All values below are estimates from a machine-learned model of what the named method would give, not calculations or measurements. Some random noise has been added.

For a pair made of a B-for-Ge substitution and a vanadium-for-Si substitution in zinc-blende Si0.5Ge0.5 (an ordered alloy), the binding energy (positive if they attract) (between neutral defects) at the surrogate HSE06 hybrid DFT level of theory is 1.8 eV.
Next is the Mn_Si–B_i pair in zinc blende Si0.5Ge0.5 (an ordered alloy), where surrogate HSE06 hybrid DFT puts the complex binding energy (isolated defects minus complex) for neutral pair from neutral constituents at about 3.5 eV.
Method: surrogate HSE06 hybrid DFT; property: binding energy (neutral pair from neutral constituents, positive = bound); structure: C on Ge's site next to interstitial B in zinc-blende SiGe (F-43m, an ordered alloy); value: 2.5 eV.
Density functional theory with surrogate HSE06 hybrid DFT puts the binding energy (positive if they attract) (between neutral defects) for Sc substituting for Si next to Fe in an interstitial position in zincblende Si₀.₅Ge₀.₅ (F-43m, ordered alloy) at 0.9 eV.
When a complex of substitutional Al on the Ge site and substitutional C on the Si site in zinc-blende SiGe (ordered mixed crystal) is treated with surrogate HSE06 hybrid DFT, the E_bind (> 0 is attractive) for neutral defects is 0.7 eV.
